# Surrogate-model predictions for known or invented materials

Task: estimate the ML-r2SCAN meta-GGA result for As8Be7Mg5(211) surface in #11.
Answer: IP 4.47 eV

Q: What does ML-HSE06 + spin-orbit coupling give for In0.125Ga0.875As0.8125P0.1875/Zn0.5625Cd0.4375S0.3125Se0.6875 on In0.6875Al0.3125P(001) (remark: this method failed a lab check)?
A: The CBO (Zn0.5625Cd0.4375S0.3125Se0.6875 − In0.125Ga0.875As0.8125P0.1875) is -0.07 eV.

Task: estimate the ML-r²SCAN+rVV10 result for K5Na5Nb2W2Se16 in C2.
Answer: elastic shear modulus 7.5 GPa

Task: estimate the ML-r²SCAN+rVV10 result for the 1L-TiS3/Mo (110) interface.
Answer: unrelaxed W_sep 5.49 J/m2

Q: What does ML-r²SCAN with HSE06 band edges give for YGa2 on β-Ga2O3(100) (remark: this method failed a lab check)?
A: The barrier height Φ_Bn is 0.02 eV.

Q: What does ML-r²SCAN+rVV10 give for PbS4Sc2 in #62 (at 300 K)?
A: The phonon thermal conductivity of the isotopically pure crystal is 1.20 W m-1 K-1.

Q: What does ML-r2SCAN meta-GGA give for Ti on ZnTe(110)?
A: The interfacial energy γ is 0.14 J/m2.

Task: estimate the ML-r²SCAN+rVV10 result for Br6LaNaRb2 in #14.
Answer: hole effective mass 9.2 mₑ

Q: What does an ML model of a dielectric-dependent hybrid + spin-orbit coupling give for the β-Ga0.75Al1.25O3–β-Ga1.25Al0.75O3 heterointerface, pseudomorphic on β-Al0.25Ga1.75O3(001) (remark: this method failed a lab check)?
A: The VBO (β-Al1.25Ga0.75O3 − β-Al0.75Ga1.25O3) is -0.13 eV.

Task: estimate the ML model of a dielectric-dependent hybrid + spin-orbit coupling result for the β-Al0.25In0.25Ga1.5O3–β-Al0.75In0.5Ga0.75O3 heterointerface, pseudomorphic on β-Ga2O3(010) (remark: this method failed a lab check).
Answer: VBO (β-Al0.25In0.25Ga1.5O3 − β-Al0.75In0.5Ga0.75O3) -0.03 eV

Q: What does ML-r2SCAN meta-GGA give for CoGa3Ru2Sc3 in #189?
A: The estimated energy gap is 0.00 eV.

Task: estimate the ML model of a dielectric-dependent hybrid + spin-orbit coupling result for β-AlIn0.25Ga0.75O3/β-AlGaO3 on β-Al0.75In0.25GaO3(010) (remark: this method failed a lab check).
Answer: VBO (β-AlIn0.25Ga0.75O3 − β-AlGaO3) -0.08 eV